Properties predicted by machine learning for real and hypothetical materials

When a vacant Li site in cubic lithium sulphide (space group Fm-3m) is calculated with ML-r2SCAN+rVV10 with HSE06 band edges (remark: further charges may be stable), the transition level above valence band (0/-1) is 0.97 eV.

We ran ML-DFT-HSE06 on cubic RbGd3F10 (space group Fm-3m) and found that its electronic permittivity is 2.32.

We ran ML-DFT-r2SCAN on amorphous Ge96Co4 oxide (remark: a learned potential made the glass) and found that its static dielectric constant is 5.76.

When orthorhombic Y4Hf3Th2GeRh3 (space group Pmm2) is calculated with ML-DFT-r2SCAN, the plasma frequency is 2.40 eV.

When the C49-TiSi2/AlGaSb2(001) interface is calculated with ML-DFT-r2SCAN, the interface energy is 1.07 J/m².

We ran ML-r2SCAN+rVV10 with HSE06 band edges on P63/mmc LiNbO2(0001) on Pnma CuSbS2(001) and found that its valence offset (film less substrate) is 1.09 eV.

When the Sc3In/InAlAs2(110) interface is calculated with ML-DFT-r2SCAN, the interface energy is -1.11 J/m².

When CuPd2Co5 (space group I4/mmm) is calculated with ML-DFT-PBEsol, the resistivity at 300 K is 3.69 μΩ cm.